Approximate values from a learned model (not simulated directly):

1. Ni3Sc7 [No. 71]: ML-DFT (r2SCAN) universal elastic anisotropy (AU) 0.44
2. Bi18Hg2In36Mg [No. 2]: ML-r2SCAN+U universal elastic anisotropy (AU) 1.23
3. Pb2Hf4C3 [No. 166]: ML-DFT (r2SCAN) universal elastic anisotropy (AU) 3.0
4. Hf4P2SbSe [No. 187]: ML-DFT (r2SCAN) universal elastic anisotropy (AU) 0.72
5. Pt3Y4Si [No. 25]: ML-DFT (r2SCAN) universal elastic anisotropy (AU) 0.95
6. La2LiFrO4 [No. 63]: ML-DFT (r2SCAN) universal elastic anisotropy (AU) 0.69
7. BiCo2LaTe2O12 [No. 87]: ML-r2SCAN+U universal elastic anisotropy (AU) 0.80
8. AlBiHgO4 [No. 82]: ML-r2SCAN+rVV10 universal elastic anisotropy (AU) 1.34